1. HgCd3Te4 (P-43m), F on Te's site, in the growth that favours it most: ML-r2SCAN+rVV10 with HSE06 band edges (remark: further charges may be stable) ΔE_f(q = -1) with the Fermi energy at the VBM 2.47 eV
2. Ba₃BO₃As (P6₃/mmc), O-on-As antisite (OAs), under the most favorable growth conditions for the defect: ML-r2SCAN with HSE06 band edges (remark: further charges may be stable) ΔE_f(q = -1) with the Fermi energy at the VBM 3.76 eV
3. ordered Ga₀.₂₅Al₀.₇₅P (P4̄3m), Mn atom occupying a Ga lattice site (MnGa), under the most favorable growth conditions for the defect: ML-r2SCAN with HSE06 band edges (remark: further charges may be stable) ΔE_f(q = -1) with the Fermi energy at the VBM 1.89 eV
4. SrNaP₃O₉ (P2₁2₁2₁), Cl atom occupying an O lattice site (ClO), under the most favorable growth conditions for the defect: ML-r2SCAN with HSE06 band edges (remark: further charges may be stable) ΔE_f(q = -1) with the Fermi energy at the VBM 6.75 eV
5. ordered Ga₀.₂Al₀.₈Sb (Imm2), Mg atom occupying a Ga lattice site (MgGa), under the most favorable growth conditions for the defect: ML-r2SCAN+rVV10 with HSE06 band edges (remark: further charges may be stable) ΔE_f(q = -1) with the Fermi energy at the VBM 0.93 eV
6. GaMgSbSe (R3m), Ni atom occupying a Ga lattice site (NiGa), under the most favorable growth conditions for the defect: ML-r2SCAN+rVV10 with HSE06 band edges (remark: further charges may be stable) ΔE_f(q = -1) with the Fermi energy at the VBM 2.58 eV
7. Ag2AlBSe4 (I-4), Sn on B's site, in the growth that favours it most: ML-r2SCAN with HSE06 band edges (remark: further charges may be stable) ΔE_f(q = -1) with the Fermi energy at the VBM 3.18 eV
8. iridium disulphide (Pnma), P atom occupying a S lattice site (PS), under the most favorable growth conditions for the defect: ML-r2SCAN with HSE06 band edges (remark: further charges may be stable) ΔE_f(q = -1) with the Fermi energy at the VBM 1.03 eV
9. Ga2ZnTeS3 (No. 1), Er-on-Te substitution, at the chemical potential limit most favorable to the defect: ML-r2SCAN+rVV10 with HSE06 band edges (remark: further charges may be stable) ΔE_f(q = -1) with the Fermi energy at the VBM 4.85 eV
10. KCuSe (Pnma), interstitial Cu, in the growth that favours it most: ML-r2SCAN+rVV10 with HSE06 band edges (remark: further charges may be stable) ΔE_f(q = -1) with the Fermi energy at the VBM 4.38 eV
11. kesterite CZGeSe, H interstitial defect (Hᵢ), under the most favorable growth conditions for the defect: ML-r2SCAN with HSE06 band edges (remark: further charges may be stable) ΔE_f(q = -1) with the Fermi energy at the VBM 2.96 eV
12. InZnNaSe₃ (Cm), Na-on-Zn antisite (NaZn), under the most favorable growth conditions for the defect: ML-r2SCAN+rVV10 with HSE06 band edges (remark: further charges may be stable) ΔE_f(q = -1) with the Fermi energy at the VBM 1.45 eV
13. CdAg₂SiSe₂S₂ (C2), In atom occupying a Cd lattice site (InCd), under the most favorable growth conditions for the defect: ML-r2SCAN with HSE06 band edges (remark: further charges may be stable) ΔE_f(q = -1) with the Fermi energy at the VBM 2.69 eV
14. ordered ZnSe₀.₈S₀.₂ (R3m), Zr atom occupying a Zn lattice site (ZrZn), under the most favorable growth conditions for the defect: ML-r2SCAN with HSE06 band edges (remark: further charges may be stable) ΔE_f(q = -1) with the Fermi energy at the VBM 5.36 eV
15. strontium monoxide (P4/nmm), Tb atom occupying a Sr lattice site (TbSr), under the most favorable growth conditions for the defect: ML-r2SCAN+rVV10 with HSE06 band edges (remark: further charges may be stable) ΔE_f(q = -1) with the Fermi energy at the VBM 5.90 eV
16. Zn₂HgS₃ (Fdd2), vanadium atom occupying a Zn lattice site, under the most favorable growth conditions for the defect: ML-r2SCAN with HSE06 band edges (remark: further charges may be stable) ΔE_f(q = -1) with the Fermi energy at the VBM 4.01 eV
17. AlCdAsSe (R3m), H interstitial defect (Hᵢ), under the most favorable growth conditions for the defect: ML-r2SCAN+rVV10 with HSE06 band edges (remark: further charges may be stable) ΔE_f(q = -1) with the Fermi energy at the VBM 3.22 eV
18. Ga2AlSb3 (I-4m2), Si on Al's site, in the growth that favours it most: ML-r2SCAN+rVV10 with HSE06 band edges (remark: further charges may be stable) ΔE_f(q = -1) with the Fermi energy at the VBM 2.66 eV
19. Y2CdS4 (I-4m2), S vacancy, in the growth that favours it most: ML-r2SCAN with HSE06 band edges (remark: further charges may be stable) ΔE_f(q = -1) with the Fermi energy at the VBM 5.18 eV
20. Y2O2Se (P-3m1), Y vacancy, in the growth that favours it most: ML-r2SCAN with HSE06 band edges (remark: further charges may be stable) ΔE_f(q = -1) with the Fermi energy at the VBM 5.24 eV
21. ZrMg₄N₄ (P1̄), Sm atom occupying a Zr lattice site (SmZr), under the most favorable growth conditions for the defect: ML-r2SCAN with HSE06 band edges (remark: further charges may be stable) ΔE_f(q = -1) with the Fermi energy at the VBM 2.73 eV
22. Al₂Ca₄Si₂O₁₁ (C2), H interstitial defect (Hᵢ), under the most favorable growth conditions for the defect: ML-r2SCAN with HSE06 band edges (remark: further charges may be stable) ΔE_f(q = -1) with the Fermi energy at the VBM 6.16 eV
23. BaRb₂Br₄ (I4̄2d), Sr atom occupying a Rb lattice site (SrRb), under the most favorable growth conditions for the defect: ML-r2SCAN+rVV10 with HSE06 band edges (remark: further charges may be stable) ΔE_f(q = -1) with the Fermi energy at the VBM 6.40 eV
24. NbCu₂KSe₄ (Ama2), Nb vacancy (VNb), under the most favorable growth conditions for the defect: ML-r2SCAN+rVV10 with HSE06 band edges (remark: further charges may be stable) ΔE_f(q = -1) with the Fermi energy at the VBM 2.52 eV
25. BeCd2Te3 (Cmc21), Te vacancy, in the growth that favours it most: ML-r2SCAN+rVV10 with HSE06 band edges (remark: further charges may be stable) ΔE_f(q = -1) with the Fermi energy at the VBM 3.51 eV
26. calcium pyrotantalate (C2/m), Zr atom occupying a Ta lattice site (ZrTa), under the most favorable growth conditions for the defect: ML-r2SCAN with HSE06 band edges (remark: further charges may be stable) ΔE_f(q = -1) with the Fermi energy at the VBM 3.49 eV
27. boron disulfide (P2₁/c), Ti atom occupying a S lattice site (TiS), under the most favorable growth conditions for the defect: ML-r2SCAN+rVV10 with HSE06 band edges (remark: further charges may be stable) ΔE_f(q = -1) with the Fermi energy at the VBM 6.18 eV
28. CdAg₂SiSe₃S (Cm), N atom occupying a S lattice site (NS), under the most favorable growth conditions for the defect: ML-r2SCAN+rVV10 with HSE06 band edges (remark: further charges may be stable) ΔE_f(q = -1) with the Fermi energy at the VBM 3.24 eV
29. AgZnInTe3 (Cm), Fe on In's site, in the growth that favours it most: ML-r2SCAN+rVV10 with HSE06 band edges (remark: further charges may be stable) ΔE_f(q = -1) with the Fermi energy at the VBM 0.94 eV
30. HfCrKS₄ (P2/m), Sb atom occupying a S lattice site (SbS), under the most favorable growth conditions for the defect: ML-r2SCAN with HSE06 band edges (remark: further charges may be stable) ΔE_f(q = -1) with the Fermi energy at the VBM 3.19 eV
31. GaZnCuS₃ (P2₁), Ga-on-S antisite (GaS), under the most favorable growth conditions for the defect: ML-r2SCAN with HSE06 band edges (remark: further charges may be stable) ΔE_f(q = -1) with the Fermi energy at the VBM 4.13 eV
32. ZnBeGe₂As₄ (I4̄), Li atom occupying a Zn lattice site (LiZn), under the most favorable growth conditions for the defect: ML-r2SCAN with HSE06 band edges (remark: further charges may be stable) ΔE_f(q = -1) with the Fermi energy at the VBM 0.90 eV